Properties predicted by machine learning for real and hypothetical materials:

Crystal	Method	Remark	Mass density ρm [g/cm^3]
amorphous In40Sn27Zn22Ni11 oxide	ML-r2SCAN+rVV10	a learned potential made the glass	6.52
amorphous Zn30Pb30Sn22Hf18 oxide	ML-r2SCAN+rVV10	a learned potential made the glass	7.56